Rough figures, taken from calculations and perturbed at random.

As for B substituting for Ga or In at the In₀.₅Ga₀.₅P/GaAs(001) interface (impurity sheet density 1.56×10¹⁴ cm⁻²), the change in the band offsets of In₀.₅Ga₀.₅P relative to GaAs with approximate DFT-r2SCAN comes out at about 0.01 eV.
The table lists the approximate DFT-HSE06 binding energy E_b (neutral defects, positive if bound) for Cl on O's site next to a vacancy of O in alpha-Al2O3 (R-3c) as 1.52 eV.
In approximate HSE06+SOC, the change in electron Schottky barrier height associated with substitutional In on Si site 4 of plane 3, with 4 Si nearest neighbors, in sample 2 of an amorphous Ti₀.₆₂Si₀.₃₈ contact to Si is 0.07 eV.
Turning to AlP0.75Sb0.25/In0.125Al0.5625Ga0.3125As0.625P0.375 on GaAs(001), the approximate HSE06+SOC valence band offset (AlP₀.₇₅Sb₀.₂₅ relative to In₀.₁₂₅Al₀.₅₆₂₅Ga₀.₃₁₂₅As₀.₆₂₅P₀.₃₇₅) amounts to about -0.07 eV.
In this work, the ε(0/+1) − E_v for a germanium–carbon defect pair (Ge(Si)–Cᵢ) in 4H-SiC at the approximate DFT-r2SCAN level is 1.2 eV.
